# Approximate values from a learned model for materials that may not exist (not calculations)

With ML-r²SCAN, we obtain for GaTl₃AsC₂F₁₂ (space group P2₁/c, monoclinic) an electronic permittivity by r2SCAN of 2.58.
With ML-r2SCAN with HSE06's shift, we obtain for amorphous Ge–As–Sb–Se (19 at.% Ge, 12 at.% As, 24 at.% Sb and 45 at.% Se) (remark: a learned potential made the glass; this method failed a lab check) an estimated Tauc gap of 0.92 eV.
With ML-r2SCAN+rVV10, we obtain for C₃H₃AsO₂S₂ (space group P2₁/c, monoclinic) an energy of formation of -0.32 eV/atom.
Calculations on GaN(0001) with a PtZn overlayer with ML-r²SCAN yield an interface energy of 1.39 J/m².
Calculations on OsNi₅Se₈ (space group P4/mmm, tetragonal) with ML-HSE06 yield an estimated band gap of 0.00 eV.
With ML-r2SCAN+rVV10 with HSE06 band edges, we obtain for a S-on-Hg antisite defect in Zn₃HgS₄ (space group Pmn2₁, orthorhombic) (remark: further charges may be stable) a transition level above valence band (+1/0) of 0.57 eV.
With ML-r2SCAN+U, we obtain for Zr₂Fe₂Ca₃SiO₁₂ (space group I4₁/acd, tetragonal) a bulk modulus of 137 GPa.
With ML-r2SCAN+rVV10, we obtain for Ir₂P(111) [Fm-3m] with a TmTl(110) [Pm-3m] overlayer (remark: this method failed a lab check) a work of separation of 3.37 J/m².
With ML-r²SCAN, we obtain for the (101) surface of CoIr (space group Pmma) a work function of 4.85 eV.
With ML-DD-RSH-CAM, we obtain for a F dopant on a Se site in Ag₃PSe₄ (space group Pmn2₁, orthorhombic) (remark: further charges may be stable) a transition level above valence band (+1/0) of 1.36 eV.
With ML-r²SCAN, we obtain for Zr3Pt on amorphous SiO2 (remark: a learned potential made the glass) a unrelaxed work of separation of 2.80 J/m².
Calculations on Cs₁₂HI₃Br₆F₂ (space group Pmn2₁, orthorhombic) with ML-r2SCAN+rVV10 yield a mean electron mass of 0.56 m_e.
With ML-r²SCAN, we obtain for Ac₂GeO₇Ti (space group P-1, triclinic) a hole mass of 4.6 m_e.
With ML-HSE06 + spin-orbit coupling, we obtain for In₀.₁₈₇₅Ga₀.₈₁₂₅As₀.₂₅Sb₀.₇₅/In₀.₀₆₂₅Al₀.₆₂₅Ga₀.₃₁₂₅Sb, pseudomorphic on GaSb(110) (remark: this method failed a lab check) an electron barrier from the first layer into the second of 0.81 eV.
With ML-r2SCAN on a learned potential's paths, we obtain for V_Pb migration in Pb₃Eu (space group Pm-3m, cubic) (path: the easiest) a migration barrier of 0.42 eV.
Calculations on AlN(10-10) [P6₃mc] with an YNiSb(110) [F-43m] overlayer with ML-r2SCAN+rVV10 (remark: this method failed a lab check) yield a work of separation of 1.78 J/m².